crystal & symmetry & theory & result \\
\hline
KPdSe & P21/c & ML-r2SCAN meta-GGA & high-frequency dielectric constant ε∞ (r2SCAN) 10 \\
Ag4Ba3La3Se11Y & P-1 & ML-r2SCAN and r2SCAN+rVV10 & optical permittivity ε_opt 6.8 \\
Al4CaSb4Te & R3m & ML-r2SCAN and r2SCAN+rVV10 & optical permittivity ε_opt 9 \\
AlAuS2 & P-4m2 & ML-HSE06 hybrid DFT & optical permittivity ε_opt 6.0 \\
Bi2Li4O5 & Pnna & ML-r2SCAN meta-GGA & high-frequency dielectric constant ε∞ (r2SCAN) 4.1 \\
NbO5P & C2 & ML-r2SCAN meta-GGA & optical permittivity ε_opt 3.9 \\
AlSbTeZn & Pmm2 & ML-r2SCAN meta-GGA & high-frequency dielectric constant ε∞ (r2SCAN) 9 \\
La12NO28Sb3 & C2/m & ML-r2SCAN meta-GGA & high-frequency dielectric constant ε∞ (r2SCAN) 4.1 \\
AgGeLaS3Te6 & P21/m & ML-r2SCAN and r2SCAN+rVV10 & optical permittivity ε_opt 13 \\
Ga3LaS7Sn & P21/c & ML-r2SCAN meta-GGA & optical permittivity ε_opt 6.2 \\
F2Fr4Se & Cmmm & ML-r2SCAN meta-GGA & high-frequency dielectric constant ε∞ (r2SCAN) 3.3 \\
GdHg2KSiTe5 & P1 & ML-r2SCAN meta-GGA & high-frequency dielectric constant ε∞ (r2SCAN) 8 \\
AsCrO5 & P4/n & ML-HSE06, on the structure from r2SCAN+rVV10 & electronic contribution to the relative permittivity at the HSE06 level 4.0 \\
Ba2O6SrTe & R-3 & ML-r2SCAN meta-GGA & high-frequency dielectric constant ε∞ (r2SCAN) 3.6 \\
HoNi2BP2O10 & P21/m & ML-r2SCAN+U and HSE06 & optical permittivity ε_opt 3.2 \\
AgLuGeO4 & Pnma & ML-HSE06 hybrid DFT & optical permittivity ε_opt 3.6 \\
BaSrCu2GeS5 & P-1 & ML-r2SCAN meta-GGA & high-frequency dielectric constant ε∞ (r2SCAN) 6.1 \\
Au2CaO16U4 & C2/m & ML-r2SCAN meta-GGA & optical permittivity ε_opt 5.0 \\
Ba5Ca3Cs2H18 & R-3m & ML-r2SCAN meta-GGA & high-frequency dielectric constant ε∞ (r2SCAN) 3.6 \\
Ge2MnO7Sr2 melilite & - & ML-HSE06 hybrid DFT & optical permittivity ε_opt 2.9 \\
Al5HfO14Sc3 & P321 & ML-r2SCAN meta-GGA & optical permittivity ε_opt 3.8 \\
Rb2WO4 & C2/c & ML-HSE06 hybrid DFT & optical permittivity ε_opt 2.5 \\
HNaO7SrTa2 & Ama2 & ML-HSE06 hybrid DFT & optical permittivity ε_opt 3.8 \\
AlAsO3 & P6322 & ML-r2SCAN meta-GGA & high-frequency dielectric constant ε∞ (r2SCAN) 3.3 \\
C15H12N2O6 & P-1 & ML-r2SCANh & optical permittivity ε_opt 3.0 \\
Be4Tl6O12S & P63mc & ML-r2SCAN meta-GGA & high-frequency dielectric constant ε∞ (r2SCAN) 5.4 \\
Er3BeCrS7 & Cmc21 & ML-r2SCAN and r2SCAN+rVV10 & optical permittivity ε_opt 7.4 \\
BO3Y & C2/c & ML-r2SCAN meta-GGA & optical permittivity ε_opt 3.4 \\
BaSc4Be2B2O12 & P1 & ML-r2SCAN meta-GGA & optical permittivity ε_opt 3.8 \\
B6Ba2HgO12 & R-3c & ML-HSE06 hybrid DFT & optical permittivity ε_opt 2.7 \\
FeO(OH)·H2O & P1 & ML-HSE06 hybrid DFT & optical permittivity ε_opt 3.4 \\
BaGd2O5Pt & P4/mbm & ML-r2SCAN meta-GGA & high-frequency dielectric constant ε∞ (r2SCAN) 5.3 \\